To the reader: each result here is what a machine-learned model estimates the named functional would give, not a calculation or measurement. Some random noise has been added.

The entry for the Ag (111)/NiGe (111) (MnP structure) stack with N impurities at 6.1e14 cm⁻² between the layers (remark: not checked against measurements) records the ML-estimated DFT (r2SCAN) relaxed separation work as 0.8 J/m2.
With exchange and correlation described by ML-estimated DFT (r2SCAN), the segregation energy (best interface site versus semiconductor bulk, negative values favour pile-up) for a single S interstitial at the buried interface of IrSi-covered Si (110) (remark: an idealized interface) is about -1.7 eV.
With exchange and correlation described by ML-estimated DFT (r2SCAN), the solute segregation energy (energy with the dopant at its preferred interface site less that with it in the semiconductor) for one Ni atom in an interstitial position in the interfacial region of TiCu (relaxed from COD 1524654)/Ge (001) (remark: an idealized interface) is -2.7 eV.
ML-estimated hybrid DFT (HSE06) predicts the interstitial trapping energy (energy before capture minus energy after, neutral charge states throughout) for α-Ge containing interstitial Ti attached to a dopant-vacancy complex of composition Be3V to be 2.2 eV.
Checked the ML-estimated hybrid DFT (HSE06) binding energy of the added interstitial for the defect in diamond cubic Si (Fd-3m) made by adding an extra Zr atom between lattice sites to a dopant-vacancy complex of composition Al3V (remark: all defects neutral) and got about 2.28 eV.
As for the Zr5Ge3/Si (111) heterointerface hosting an extra Cl atom between lattice sites (remark: an idealized interface), the best-site segregation energy with ML-estimated DFT (r2SCAN) comes out at -4.2 eV.
The short answer is that the ML-estimated DFT (r2SCAN) work of adhesion (energy per area to part the interface into relaxed surfaces, leaving the impurity where the energy is lower) for the Au (111)/Ti-terminated TiB2 (0001) (aluminium diboride structure) junction incorporating Mn at a dose of 9.0e14 cm^-2 (remark: not checked against measurements) is 3.28 J/m2.
In the ML-estimated hybrid DFT (HSE06) description of a complex of vanadium at a substitutional site and interstitial tungsten in diamond-cubic germanium, the complex binding energy (neutral defects, positive = bound) is 2.06 eV.
Within ML-estimated DFT (r2SCAN), the relaxed work of separation for RuO2 (100) (rutile structure) covered first with F at an areal density of 9.9 nm^-2 and then with Cu (111) (remark: not checked against measurements) comes to about 1.0 J/m2.
Method: ML-estimated r2SCAN+rVV10; property: relaxed work of separation (impurity left on the energetically preferred surface); structure: CuAu (101) in contact with TiSi (210) (FeB structure) across an interface containing H at a coverage of 2/3 ML (remark: this method has passed no lab check, and failed one on pairs that react); value: about 1.9 J/m2.
For the Co-Mn pair (Co_i–Mn_Ge) in zinc blende GeSi (chemically ordered alloy), the E_bind (positive if bound) for neutral defects expected from ML-estimated hybrid DFT (HSE06) is 1.79 eV.
In ML-estimated hybrid DFT (HSE06), the interstitial-to-cluster binding energy associated with an extra Cl atom between lattice sites attached to the vacancy-dopant cluster AlV in Si (remark: all defects neutral) is 3.72 eV.
ML-estimated DFT (r2SCAN) work of adhesion (energy per area to part the interface into relaxed surfaces, leaving the impurity where the energy is lower) for the Bi (0001)/Al-terminated V2AlC (0001) (211 MAX structure) stack with 4.4 atoms of Cr per square nanometre between the layers (remark: not checked against measurements): 1.4 J/m2.
Using ML-estimated DFT (r2SCAN), we find that the interfacial segregation energy for the Li_i defect where a-HfO1.22N0.52 meets SiGe (001) (remark: an idealized interface; a learned potential made the glass) is -1.8 eV.
ML-estimated hybrid DFT (HSE06) | the antimony-sulfur pair (Sb(Cd)–S(Te)) in cadmium telluride (CdTe) | binding energy of the complex (> 0 is attractive) for neutral defects | 0.4 eV
If you need the film-substrate work of separation (including relaxation, with the impurity remaining on the surface where it is more stable) for Ba (110) on Ni2Si (100) (Co2Si structure) with 2.9e14 F atoms per square centimetre trapped beneath the film (remark: this method has passed no lab check, and failed one on pairs that react), ML-estimated r2SCAN+rVV10 gives about 2.3 J/m2.
